Task: estimate the ML-r²SCAN+rVV10 result for Li$_2$SnSrTe$_4$ (I-42m, #121).
Answer: m*$_h$,∥c 0.9 mₑ

Q: What does ML-r²SCAN+U give for O$_6$Sc$_3$V (R-3, #148)?
A: The m*$_h$,∥c is 15 mₑ.

Task: estimate the ML-r²SCAN+rVV10 result for Cd$_2$MgSTe$_2$ (Cmc2$_1$, #36).
Answer: m*$_h$,∥c 1.5 mₑ

Task: estimate the ML-r²SCAN+rVV10 result for CrAt3 (P63/mcm).
Answer: m*$_h$,∥c 1.1 mₑ